At the ML-r2SCAN+rVV10 level, the cesium erbium chloride CsErCl4 in No. 13 shows a second-order elastic constant C66 of 8.1 GPa.
At the ML-DFT-r2SCAN level, the tungsten carbide W3C2 in No. 63 shows a second-order elastic constant C66 of 215.5 GPa.
According to ML-DFT-r2SCAN, intermetallic Ca2Cu3Zn in No. 69 has a second-order elastic constant C66 of 24.7 GPa.
At the ML-DFT-r2SCAN level, FeRu4MgSi2 in P-4m2 shows a second-order elastic constant C66 of 99.8 GPa.
At the ML-DFT-r2SCAN level, intermetallic LaAgPtGa5 in No. 44 shows a second-order elastic constant C66 of 44.2 GPa.
According to ML-DFT-r2SCAN, SiGeAs2Rh2Au2 in C2/m has a second-order elastic constant C66 of 49.3 GPa.
At the ML-DFT-r2SCAN level, Cu4GeSi in No. 123 shows a second-order elastic constant C66 of 40.7 GPa.
At the ML-DFT-r2SCAN level, the tantalum osmium phosphide TaOsP4 in No. 8 shows a second-order elastic constant C66 of 114.7 GPa.
At the ML-r2SCAN+U and HSE06 level, Ba2MnGe2O7 in P-421m shows a second-order elastic constant C66 of 37.1 GPa.
According to ML-r2SCAN+U, SrZnMn(PO4)2 in No. 2 has a second-order elastic constant C66 of 40.0 GPa.
According to ML-DFT-r2SCAN, the calcium tungsten oxide Ca5W2O7 in No. 2 has a second-order elastic constant C66 of 72.9 GPa.
At the ML-DFT-r2SCAN level, Sr4Ca8MgZn2Ir15 in No. 123 shows a second-order elastic constant C66 of 34.9 GPa.
At the ML-r2SCAN+U level, Zn2Mn(VO4)2 in P-1 shows a second-order elastic constant C66 of 35.9 GPa.
According to ML-DFT-r2SCAN, intermetallic NbAu2 in No. 139 has a second-order elastic constant C66 of 52.3 GPa.
At the ML-DFT-r2SCAN level, Ba3Sc13AlVPt15 in No. 10 shows a second-order elastic constant C66 of 39.8 GPa.
At the ML-DFT-r2SCAN level, the strontium nickel copper arsenide Sr2Ni3CuAs4 in No. 115 shows a second-order elastic constant C66 of 40.7 GPa.
At the ML-r2SCAN+rVV10 level, C10H18Cl8NiO2 in P-1 shows a second-order elastic constant C66 of 5.9 GPa.
According to ML-DFT-r2SCAN, intermetallic Ba7Ga14RuPt35 in No. 1 has a second-order elastic constant C66 of 46.6 GPa.
At the ML-DFT-r2SCAN level, the yttrium phosphide YP5 in No. 11 shows a second-order elastic constant C66 of 46.4 GPa.
According to ML-DFT-r2SCAN, the yttrium indium cobalt boride Y10In3Co2B10 in No. 12 has a second-order elastic constant C66 of 68.1 GPa.
According to ML-DFT-r2SCAN, intermetallic LaMg9Al3 in No. 12 has a second-order elastic constant C66 of 35.1 GPa.
According to ML-DFT-r2SCAN, intermetallic MgZr2Pt2 in No. 139 has a second-order elastic constant C66 of 65.3 GPa.
At the ML-DFT-r2SCAN level, intermetallic La2CuAl in No. 31 shows a second-order elastic constant C66 of 24.3 GPa.
At the ML-DFT-r2SCAN level, intermetallic YRhNi4 in No. 65 shows a second-order elastic constant C66 of 72.0 GPa.